Crystal	Symmetry	Case	Functional	Enthalpy of dissolution of the solute from its elemental form [eV]
rhombohedral elemental selenium	R-3m, no. 166	Cr at infinite dilution	ML-r2SCAN+rVV10	-1.49
cubic iridium	Fm-3m, no. 225	W at infinite dilution	ML-r²SCAN	-1.21
Hf	P63/mmc	dilute Ti solute	ML-r²SCAN	0.21
rhombohedral elemental tin	R-3m, no. 166	Pd at infinite dilution	ML-r2SCAN+rVV10	-0.01
Al	P63/mmc	dilute Si solute	ML-r²SCAN	0.67
cubic lanthanum metal	Im-3m, no. 229	In at infinite dilution	ML-r²SCAN	-1.13
Ge	P63/mmc	dilute Co solute	ML-r2SCAN+rVV10	1.45
Cu	Fm-3m	dilute Au solute	ML-r²SCAN	0.11
body-centered cubic elemental tantalum	-	Ru at infinite dilution	ML-r²SCAN	-1.34
Sb	R-3m	dilute Hf solute	ML-r2SCAN+rVV10	0.71
platinum	-	Bi at infinite dilution	ML-r²SCAN	0.38
Mo	Im-3m	dilute Ge solute	ML-r²SCAN	-0.04
Zr	P63/mmc	dilute Si solute	ML-r²SCAN	-0.98